ML-r2SCAN gives the Cs2Cd4Ga3Au(1-32) surface [No. 1] a surface energy of 0.40 J/m².